β-Al0.5Ga1.5O3–β-Al0.75In0.5Ga0.75O3 heterointerface, coherently strained to (010)-oriented β-AlGaO3
functional: an ML model of a dielectric-dependent hybrid + spin-orbit coupling
remark: this method failed a lab check
hole barrier from the first layer into the second: -0.05 eV